Values estimated by a neural network for real and hypothetical materials (not calculations).

Calculations on Sn (100) on V-terminated V₃Si (001) with ML-r²SCAN+rVV10 (remark: this method failed a lab check) yield an interface separation energy of 2.60 J/m².
With ML-r²SCAN, we obtain for largely disordered Zr/amorphous Al₂O₃, with 4.5 interfacial O atoms per nm² (remark: a learned potential made the glass) an unrelaxed interfacial separation energy per unit area of 3.01 J/m².